Predictions of a model fitted to DFT for materials that may not exist

[ML-r²SCAN] CuAg2GaTe2 (P63/mmc, No. 194): ρ(300 K) = 64 μΩ·cm
[ML-r²SCAN] SiAlON glass (33.5 at.% Si, 3.3 at.% Al, 45.5 at.% O and 17.7 at.% N) (remark: a learned potential made the glass): estimated Eg (with band tails) = 3.93 eV
[ML-r2SCAN+rVV10] AlAs (110) with a SrS (100) overlayer (remark: this method failed a lab check): separation work = 0.41 J/m2
[ML-r²SCAN] MoAg40Au15 (P1): ωp = 4.74 eV
[ML-r2SCAN+rVV10] O-Sb glass (28 at.% Sb, balance O) (remark: a learned potential made the glass): density = 5.62 g/cm^3
[ML-r²SCAN] Al3B2 (R-3c): ρ(300 K) = 11.0 μΩ·cm
[ML-r²SCAN] 6H-SiC (0001) contacted by Sn4As3: interfacial energy = 1.56 J/m2
[ML-r2SCAN+rVV10] Ga2ThI6 (P21/c, No. 14): modulus of rigidity (G) = 6.2 GPa
[ML-r²SCAN] AgSe (C2/m, No. 12): bulk elastic modulus = 31.6 GPa
[an ML model of a dielectric-dependent hybrid+SOC] AgNbO3/SrxCa1−xZrO3 (x = 0.5) interface on Ca0.5Pb0.5Sn0.5Ti0.5O3(001) (remark: this method failed a lab check): valence band step from Sr0.5Ca0.5ZrO3 to AgNbO3 = 1.27 eV
[ML-r²SCAN] HfPd7Ga2 (R3m): modulus of rigidity (G) = 52 GPa
[ML-r2SCAN and r2SCAN+rVV10] SrMgCd4Te6 (P3m1, No. 156): electronic dielectric constant = 6.54
[ML-r²SCAN] Ba2Y4Al3 (Immm, No. 71) (remark: without LO-TO splitting): highest Γ-point phonon frequency = 245 cm⁻¹
[ML-r²SCAN] Ga3C4Se3F11 (C2/m, No. 12) (remark: without LO-TO splitting): highest Γ-point phonon frequency = 1651 cm⁻¹
[ML-r2SCAN+U] FePd(AsO4)2 (P21/m, No. 11), T = 300 K: κL (isotopically pure) = 7.3 W/(m·K)
[ML-r2SCAN+rVV10 with HSE06 band edges] MnPt (001) deposited on BaHCl (001) (remark: this method failed a lab check): electron barrier height = 2.01 eV
[ML-r2SCAN with hybrid band edges] amorphous Ga0.7Ho0.3O1.5 on Si (remark: a learned potential made the glass; this method failed a lab check; 4f levels left out): electron tunneling barrier = 0.17 eV
[ML-r²SCAN] Y2SiO5 (C2/c, No. 15), Si_Y–Y_Si double antisite, charge: 0: formation energy of a close antisite pair = 4.77 eV
[ML-r2SCAN+rVV10] Bi2Se3 (0001) with a HgCdO2 (100) overlayer (remark: this method failed a lab check): separation work = 0.36 J/m2
[ML-r²SCAN] H in the Co matrix (T = 600 K): grain boundary segregation free energy = -0.22 eV
[ML-r²SCAN] Rh3Ge2 (Pnma, No. 62): modulus of rigidity (G) = 66 GPa
[ML-r2SCAN+rVV10] BL Zr2BiP2 (remark: this method failed a lab check): interfacial work of separation = 0.399 J/m2
[ML-r2SCAN+rVV10 with HSE06 band edges] NiSb (10-10) deposited on MgSe2 (100) (remark: this method failed a lab check): electron barrier height = 1.52 eV
[ML-r2SCAN+rVV10] ZnP2 (001) with a NaInS2 (10-14) overlayer (remark: this method failed a lab check): separation work = 0.59 J/m2